formula	symmetry	case	method	remark	result
a-Pr<sub>2</sub>O<sub>3</sub>–InGaP<sub>2</sub> interface	-	-	ML-r²SCAN with hybrid band edges	a learned potential made the glass; this method failed a lab check; 4f levels left out	electron tunneling barrier 1.57 eV
SbAsO<sub>4</sub>	P2<sub>1</sub>/m, no. 11	Si substitutional on As	ML-r²SCAN+rVV10 with HSE06 band edges	further charges may be stable	acceptor ionization energy (0/-) 0.92 eV
Sc<sub>4</sub>MoZn<sub>3</sub>	R-3m, no. 166	-	ML-DFT (r2SCAN)	-	shear elastic modulus 44.0 GPa
amorphous Te38Sb16Se46	-	-	ML-r²SCAN+D3	a learned potential made the glass	estimated band gap excluding tail states 1.00 eV
La<sub>4</sub>Sb<sub>2</sub>O<sub>9</sub>	Pbcm, no. 57	-	ML-DFT (r2SCAN)	-	effective mass (holes) 3.6 m_0
AgF	Cmcm, no. 63	-	ML-DFT (r2SCAN)	without LO-TO splitting	maximum zone-center phonon frequency (no LO-TO splitting) 281 cm-1
La<sub>2</sub>O<sub>2</sub>Te (103) on Ge<sub>2</sub>Sb<sub>2</sub>Te<sub>5</sub> (0001)	-	-	ML-r²SCAN+rVV10 with HSE06 band edges	-	valence-band offset (La<sub>2</sub>O<sub>2</sub>Te minus Ge<sub>2</sub>Sb<sub>2</sub>Te<sub>5</sub>) 0.02 eV
Pt<sub>5</sub>Zn<sub>2</sub>	C2/c, no. 15	-	ML-DFT (r2SCAN)	-	resistivity ρ at 300 K 39.9 uOhm cm